Estimates for ideal, clean interfaces

{"formula": "Al(001)–GaPO4(01−12) (berlinite structure) interface", "xc": "ML-estimated r2SCAN+rVV10", "remark": "this method failed a lab check: a work of adhesion's change between two substrates", "work of separation [J m-2]": 1.17}
{"formula": "MoGe2(100) (Pnma) on a TaB(111) (Cmcm) substrate", "xc": "ML-estimated r2SCAN+rVV10", "work of separation [J m-2]": 3.23}
{"formula": "Re(0001) on MgB-ended MgB2(10−14) (aluminium diboride structure)", "xc": "ML-estimated r2SCAN+rVV10", "remark": "this method has passed no lab check, and failed one on pairs that react", "work of separation [J m-2]": 3.34}
{"formula": "HfRu(110) (Pm-3m) on a Ti5Se4(110) (I4/m) substrate", "xc": "ML-estimated r2SCAN+rVV10", "work of separation [J m-2]": 2.04}
{"formula": "CuZn(110) on TaN-ended TaN(11−21) (ε-TaN structure)", "xc": "ML-estimated r2SCAN+rVV10", "remark": "this method has passed no lab check, and failed one on pairs that react", "work of separation [J m-2]": 2.47}
{"formula": "Pm-3m KTaO3(100) on Fm-3m KF(100)", "xc": "ML-estimated r2SCAN+rVV10", "work of separation [J m-2]": 0.33}
{"formula": "Mg2Si(111) (Fm-3m) on a NaCl(100) (Fm-3m) substrate", "xc": "ML-estimated r2SCAN+rVV10", "work of separation [J m-2]": 0.4}
{"formula": "TiIr3(100) (Pm-3m) on a Ba2ZrO4(001) (I4/mmm) substrate", "xc": "ML-estimated r2SCAN+rVV10", "remark": "this method failed a lab check: work of separation", "work of separation [J m-2]": 1.09}